These calculated values have been blurred a little, so none is exact

We ran approximate HSE06 on the (N_{O}–F_{O}) defect complex in monoclinic ZrO2 and found that its binding energy (positive if they attract) (F_O(+1) + N_O(+2) → F_O–N_O(+3)) is 0.27 eV.

When the (Si_{In}–C_{As}) defect complex in CuAu-I ordered In0.5Ga0.5As in No. 115 (ordered mixed crystal) is calculated with approximate HSE06 (remark: C_As–Si_In(0) can rearrange into a lower defect), the binding energy (positive if they attract) (between neutral defects) is 0.64 eV.

We ran approximate HSE06 on the (H_{i}–Be_{B}) defect complex in zinc-blende BN and found that its binding energy (positive if they attract) (between neutral defects) is 5.44 eV.

When the (Vac_{Te}–As_{Te}) defect complex in zinc-blende CdTe is calculated with approximate HSE06 (remark: the host may rearrange around As_Te–v_Te(-1)), the transition level above valence band (+1/-1) is 1.63 eV.

We ran approximate HSE06 on the (Vac_{Mg}–N_{O}) defect complex in cubic MgO in No. 225 (remark: N_O–v_Mg can rearrange into a lower defect) and found that its transition level above valence band (-1/-2) is 2.45 eV.

We ran approximate HSE06 on the (Si_{B}–Si_{B}) defect complex in cubic BAs and found that its transition level above valence band (+1/0) is 1.25 eV.

We ran approximate HSE06 on N on O's site next to N on O's site in InGaZnO4 in P2/m (an ordered alloy) and found that its binding energy (positive if they attract) (Fermi level at the conduction band's bottom) is -0.04 eV.

When the (In_{Ga}–As_{N}) defect complex in wurtzite GaN in No. 186 is calculated with approximate HSE06, the transition level above valence band (+1/0) is 0.46 eV.

We ran approximate HSE06 on Fe on Ga's site next to S on O's site in β-Ga2O3 in C2/m (remark: Fe_Ga–S_O(+6) may not be converged; the host may rearrange around Fe_Ga–S_O(+6); S_O(+4) may not be converged; the host may rearrange around S_O(+4)) and found that its binding energy (positive if they attract) (Fe_Ga(+1) + S_O(+4) + h⁺ → Fe_Ga–S_O(+6)) is 0.38 eV.

We ran approximate r2SCAN on Pd migration by the interstitial mechanism in In2O3 in Ia-3 (bixbyite, charge +2, unpaired electrons: 2) (remark: The lowest form's or the saddle's largest moves, in the smaller cell and then in HSE06, add up to over 0.8 Å, so HSE06's value is less sure; If the spin changes on the way, to 0 unpaired electrons, the barrier in r2SCAN could be as low as 1.35 eV; If the spin changes on the way, to 0 unpaired electrons, the barrier in HSE06 could be as low as 1.25 eV) and found that its migration barrier (in all three dimensions) is 1.04 eV.

We ran approximate HSE06 on the (Vac_{C}–Vac_{C}) defect complex in 4H-SiC and found that its binding energy (positive if they attract) (v_C(-1) + v_C(-1) → v_C–v_C(-2)) is 1.74 eV.

We ran approximate HSE06 on the (N_{O}–C_{O}) defect complex in monoclinic HfO2 in No. 14 (remark: the host may rearrange around C_O–N_O(+5); a level of C_O–N_O may be missing) and found that its transition level above valence band (+5/+3) is 2.05 eV.

When the (H_{i}–Zn_{Al}) defect complex in wurtzite AlN is calculated with approximate HSE06, the binding energy (positive if they attract) (Fermi level at the valence band's top) is 0.48 eV.

When the (Ga_{Zn}–Ag_{Zn}) defect complex in wurtzite ZnO in No. 186 is calculated with approximate HSE06, the binding energy (positive if they attract) (Fermi level at the conduction band's bottom) is 0.66 eV.

When the (Ti_{Al}–C_{Al}) defect complex in α-Al2O3 in No. 167 is calculated with approximate HSE06, the binding energy (positive if they attract) (C_Al(+1) + Ti_Al(+1) → C_Al–Ti_Al(+2)) is 0.77 eV.

We ran approximate r2SCAN on Zn_{i} diffusion in hexagonal WSe2 in No. 194 (bulk 2H, q=0) and found that its migration barrier (within the (0 0 1) plane) is 0.84 eV.

When the (In_{Si}–Ge_{Si}) defect complex in diamond cubic Si in No. 227 is calculated with approximate HSE06 (remark: Ge_Si–In_Si(+1) may not be converged; Ge_Si–In_Si(0) may not be converged; at or just beyond a band edge in HSE06), the transition level above valence band (+1/0) is 0.39 eV.

When the (C_{O}–C_{O}) defect complex in α-quartz SiO2 is calculated with approximate HSE06 (remark: C_O–C_O(-4) may not be converged), the binding energy (positive if they attract) (Fermi level at the conduction band's bottom) is -2.54 eV.

When the (O_{C}–B_{C}) defect complex in diamond (C) is calculated with approximate HSE06, the binding energy (positive if they attract) (B_C(-1) + O_C(+1) → B_C–O_C(0)) is 2.71 eV.

We ran approximate HSE06 on La_{Ca} in cubic CaF2 in No. 225 and found that its transition level above valence band (+1/0) is 8.57 eV.

We ran approximate HSE06 on diffusion of the Fe_{Sc}-Vac_{Sc} complex in cubic Sc2O3 in No. 206 (bixbyite, q=-3, unpaired electrons: 5) and found that its migration barrier (in all three dimensions) is 2.52 eV.

When Si migration by the interstitial mechanism in SnO2 in P42/mnm (rutile, charge +4) is calculated with approximate r2SCAN (remark: In r2SCAN a form with the displaced host atom further from the guest, or the host further rearranged, lies up to 0.2 eV below the lowest compact form), the migration barrier (along [0 0 1]) is 0.51 eV.

We ran approximate HSE06 on the (Vac_{Se}–Al_{Zn}) defect complex in zinc-blende ZnSe in No. 216 (remark: the host may rearrange around Al_Zn–v_Se(-1)) and found that its binding energy (positive if they attract) (Al_Zn(+1) + v_Se(0) + 2 e⁻ → Al_Zn–v_Se(-1)) is 1.18 eV.

We ran approximate HSE06 on the (Ga_{Ge}–F_{O}) defect complex in tetragonal GeO2 and found that its binding energy (positive if they attract) (Fermi level at the valence band's top) is 0.48 eV.

When Ta_{i} diffusion in hexagonal BeO in No. 186 (wurtzite, q=+2, unpaired electrons: 1) is calculated with approximate r2SCAN, the migration barrier (within the (0 0 1) plane) is 2.06 eV.

We ran approximate HSE06 on the (Na_{Sr}–Al_{Ti}) defect complex in tetragonal TiSrO3 in No. 140 (remark: sensitive to the host's soft mode; the perfect host can distort, which the reference lacks; the host may rearrange around Al_Ti–Na_Sr(0)) and found that its binding energy (positive if they attract) (Al_Ti(+1) + Na_Sr(-1) → Al_Ti–Na_Sr(0)) is 0.69 eV.

When the (Si_{Hf}–Al_{Zr}) defect complex in monoclinic ordered Hf0.5Zr0.5O2 in No. 7 (ordered mixed crystal) is calculated with approximate HSE06 (remark: some electrons of Al_Zr–Si_Hf(-2) may be the host's own; some electrons of Al_Zr–Si_Hf(-3) may be the host's own), the transition level below conduction band (-2/-3) is 0.26 eV.

We ran approximate r2SCAN on vacancy-mediated vanadium diffusion on the Ni sublattice in cubic Ni in No. 225 (fcc) and found that its migration barrier (in all three dimensions) is 1.19 eV.